Machine-learning estimates, not calculations

crystal  theory  remark  work of separation [J/m2]
tetragonal Pb$_2$ZrTiO$_6$ (100) [perovskite (110)] with a hexagonal AlB$_2$ (10$\bar{1}$1) overlayer  estimated r2SCAN+rVV10  this method failed a lab check: work of separation  1.79
D8m W$_5$Si$_3$ (110) with a tetragonal TaP (001) overlayer  estimated r2SCAN+rVV10  -  5.33
Pnma HfSi(001) on Fm-3m Ag(111)  estimated r2SCAN+rVV10  -  2.28
hexagonal Nd$_2$O$_3$ (0001) with a tetragonal InGaP$_2$ (100) [zincblende (110)] overlayer  estimated r2SCAN+rVV10  -  0.72
tetragonal BaS$_3$ (100) with a tetragonal PtS (101) overlayer  estimated r2SCAN+rVV10  -  1.49
2H delafossite AgAlO$_2$ (11$\bar{2}$0) with a trigonal MgBe$_2$N$_2$ (0001) overlayer  estimated r2SCAN+rVV10  -  1.25
face-centered cubic Ag (111) with a full-Heusler Co$_2$FeAl (111) overlayer  estimated r2SCAN+rVV10  -  2.63
tetragonal Hf$_3$Ge (100) with an orthorhombic Pd$_7$Se$_4$ (100) overlayer  estimated r2SCAN+rVV10  -  4.27
tetragonal Pt$_2$Si (100) with a hexagonal Cd (0001) overlayer  estimated r2SCAN+rVV10  -  2.06
cubic CdSe (100) with a TiAl3-type NbGa$_3$ (001) overlayer  estimated r2SCAN+rVV10  this method failed a lab check: work of separation  1.63
tetragonal SnO (001) with a monoclinic Cu$_2$GeSe$_3$ (010) overlayer  estimated r2SCAN+rVV10  -  0.48
orthorhombic AlInN$_2$ (100) [wurtzite (11-20)] with a double perovskite Ca$_3$WO$_6$ (001) overlayer  estimated r2SCAN+rVV10  -  2.85
cubic NaCl (100) with a CuAu-type NbIr (110) overlayer  estimated r2SCAN+rVV10  this method failed a lab check: work of separation  0.99
Ir (001) deposited on Ta-ended tungsten carbide-structured TaN (10$\bar{1}$2)  estimated r2SCAN+rVV10  this method has passed no lab check, and failed one on pairs that react  6.01
tetragonal Ba$_2$Nb$_5$O$_9$ (001) with an orthorhombic YSi (111) overlayer  estimated r2SCAN+rVV10  -  1.24
tetragonal Mo$_2$B (101) with a body-centered cubic Nb (110) overlayer  estimated r2SCAN+rVV10  -  5.14
tetragonal AgTaF$_6$ (001) with a cubic V$_3$Ge (100) overlayer  estimated r2SCAN+rVV10  this method failed a lab check: work of separation  1.46
Pb(001) on RuO2(110) (rutile structure)  estimated r2SCAN+rVV10  this method has passed no lab check, and failed one on pairs that react  1.41
P4/mbm Hf3Ge2(111) on P-3m1 Sm2O2S(01-11)  estimated r2SCAN+rVV10  this method failed a lab check: work of separation  1.85
cubic SrTiO$_3$ (100) with a cubic SrF$_2$ (110) overlayer  estimated r2SCAN+rVV10  -  1.3
orthorhombic Zr$_2$Se (010) with a hexagonal C (0001) overlayer  estimated r2SCAN+rVV10  -  0.88
P6/mmm TiB2(0001) on R-3m TlBiTe2(0001)  estimated r2SCAN+rVV10  this method failed a lab check: work of separation  2.32
Na (110) deposited on LiCl (001)  estimated r2SCAN+rVV10  this method failed a lab check: a work of adhesion's change between two substrates  0.25
rhombohedral RbTbS$_2$ (10$\bar{1}$4) with an orthorhombic Rb$_2$ZnCl$_4$ (010) overlayer  estimated r2SCAN+rVV10  -  0.34
rutile-type IrO$_2$ (100) with a tetragonal TiGa$_3$ (112) overlayer  estimated r2SCAN+rVV10  -  3.69
orthorhombic perovskite SrNbO$_3$ (010) with a hexagonal YB$_2$ (11$\bar{2}$0) overlayer  estimated r2SCAN+rVV10  -  2.16
hexagonal Be (10$\bar{1}$1) with an α-Al (100) overlayer  estimated r2SCAN+rVV10  -  2.37
Fm-3m Au(111) on Pa-3 PdAs2(100)  estimated r2SCAN+rVV10  -  1.74
monoclinic Sr$_2$B$_2$O$_5$ (100) with a TaN (10$\bar{1}$0) (P$\bar{6}$2m) overlayer  estimated r2SCAN+rVV10  this method failed a lab check: work of separation  1.82
P213 CoSi(100) on P3121 IrGe4(10-11)  estimated r2SCAN+rVV10  -  2.4
Pnnm Zr2Se(010) on P63/mmc Tc(0001)  estimated r2SCAN+rVV10  -  3.61
P63/mmc Mo2GaC(10-12) on I4/mmm In(001)  estimated r2SCAN+rVV10  -  1.95